Machine-learning estimates, not calculations

## Zr2InN (0001)/In (101)
ML-estimated r²SCAN+rVV10 results
interfacial work of separation: 3.24 J/m²

## P63/mmc Ru2B3(10-12) on P-3m1 Sc2C(10-10)
ML-estimated r²SCAN+rVV10 results
interfacial work of separation: 3.74 J/m²

## InSb (110)/PrAlO3 (10-14)
ML-estimated r²SCAN+rVV10 results
interfacial work of separation: 0.52 J/m²

## CoPt (100)/Sr3Ti2O7 (001)
ML-estimated r²SCAN+rVV10 results
remark: this method failed a lab check: work of separation
interfacial work of separation: 1.82 J/m²

## BeO (10-10)/BaAl2O4 (0001)
ML-estimated r²SCAN+rVV10 results
interfacial work of separation: 2.15 J/m²

## TiSi2 (010) (Cmcm)/WC (10-10)
ML-estimated r²SCAN+rVV10 results
interfacial work of separation: 4.02 J/m²

## Ti3AlC2 (0001)/YAg (100)
ML-estimated r²SCAN+rVV10 results
interfacial work of separation: 3 J/m²

## LaMg (110)/NbP (001)
ML-estimated r²SCAN+rVV10 results
interfacial work of separation: 3.31 J/m²

## Pb (001)/Ti-terminated 211 MAX-type Ti2GaC (0001) interface
ML-estimated r²SCAN+rVV10 results
remark: this method has passed no lab check, and failed one on pairs that react
interfacial work of separation: 2.59 J/m²

## Re (0001)/B-type pentoxide-type Ta2O5 (100) interface
ML-estimated r²SCAN+rVV10 results
remark: this method failed a lab check: a work of adhesion's change between two substrates
interfacial work of separation: 1.3 J/m²

## Ni3C (01-12)/Na3As (0001)
ML-estimated r²SCAN+rVV10 results
remark: this method failed a lab check: work of separation
interfacial work of separation: 1.77 J/m²

## Im-3m Nb(100) on P4/mmm MnIr(101)
ML-estimated r²SCAN+rVV10 results
interfacial work of separation: 4.22 J/m²

## Nb3Sn (110)/Nb5Ge3 (110)
ML-estimated r²SCAN+rVV10 results
interfacial work of separation: 4.54 J/m²

## Nb6C5 (021)/Al (110)
ML-estimated r²SCAN+rVV10 results
interfacial work of separation: 2.93 J/m²

## NiAl (111)/CaGeN2 (110)
ML-estimated r²SCAN+rVV10 results
remark: this method failed a lab check: work of separation
interfacial work of separation: 2.23 J/m²

## VNi3 (101)/BaTe2 (101)
ML-estimated r²SCAN+rVV10 results
remark: this method failed a lab check: work of separation
interfacial work of separation: 2.77 J/m²